crystal	symmetry	theory	conduction-band effective mass [m0]
copper indium oxide (Cu2In2O5)	No. 13	ML-DFT-r2SCAN	0.40
BaAgAuPbS4	C2	ML-r²SCAN+rVV10	0.47
W2Fe2KO10H3	No. 12	ML-r²SCAN+U	4.4
MgPtTe2O8	No. 15	ML-r²SCAN+U	0.86
La4N2Se3	I41md	ML-r²SCAN+rVV10	0.81
MgSe2O7	No. 6	ML-DFT-r2SCAN	0.68
potassium cadmium phosphide (K11Cd2P5)	No. 2	ML-r²SCAN+rVV10	0.265
HgBaSbH	No. 156	ML-r²SCAN+rVV10	0.105